compound  space group  case  functional  energy to exchange two nearby atoms [eV]
monoclinic Ag₄P₁₂Zn  #4  Ag–P antisite pair, charge: 0  ML-r2SCAN+rVV10  1.96
monoclinic O₄SeY  #5  Y–Se antisite pair, charge: 0  ML-DFT-r2SCAN  3.07
monoclinic HfLiNaO₃  #15  Na–Li antisite pair, charge: 0  ML-DFT-r2SCAN  0.18
rhombohedral Hf₇O₁₆Sr₂  #148  Sr–Hf antisite pair, charge: 0  ML-DFT-r2SCAN  2.43